{"compound": "trigonal Al2FeHf2Mn", "space_group": "P-3m1", "method": "ML-DFT-PBEsol", "bulk modulus [GPa]": 150}
{"compound": "orthorhombic Cu2PbSe4Sn", "space_group": "I222", "method": "ML-r2SCAN+rVV10", "effective mass of electrons [m_0]": 0.57}
{"compound": "trigonal Ga2Ge7", "space_group": "P-3m1", "method": "ML-DFT (r2SCAN)", "resistivity ρ at 300 K [μΩ·cm]": 37.3}
{"compound": "triclinic C15H14ClCuN3O2", "space_group": "P-1", "method": "ML-hybrid DFT (HSE06)", "estimated Eg [eV]": 3.18}
{"compound": "hexagonal CaN4Ti3", "space_group": "P6_3/mmc", "method": "ML-DFT (r2SCAN)", "bulk modulus [GPa]": 232}
{"compound": "monoclinic AgPdSe3", "space_group": "C2/m", "method": "ML-DFT (r2SCAN)", "resistivity ρ at 300 K [μΩ·cm]": 110}
{"compound": "monoclinic AsAuBFe25Ge30Pt5Rh", "space_group": "Pm", "method": "ML-DFT (r2SCAN)", "estimated Eg [eV]": 0.00}
{"compound": "Na(110) bonded to anatase-structured TiO2(101)", "method": "ML-r2SCAN+rVV10 with HSE06 band edges", "n-type Schottky barrier height [eV]": -0.08}
{"compound": "amorphous Hf-Zr-O-N (cation ratio Hf:Zr = 85:15, N/(N+O) = 0.15)", "method": "ML-r2SCAN+rVV10", "remark": "a learned potential made the glass", "energy of formation ΔEf [eV/atom]": -3.40}
{"compound": "monoclinic Ni3RuSb3", "space_group": "P2_1/m", "system": "(10-2) face", "method": "ML-DFT (r2SCAN)", "WF [eV]": 4.68}
{"compound": "Sr4Ta2Mo6O25", "space_group": "I4/mmm", "system": "O migration by the interstitial mechanism, path: the easiest", "method": "ML-r2SCAN+U on a learned potential's paths", "Em [eV]": 1.08}
{"compound": "rhombohedral MgNi", "space_group": "R-3m", "system": "(10-11) face", "method": "ML-DFT (r2SCAN)", "WF [eV]": 3.49}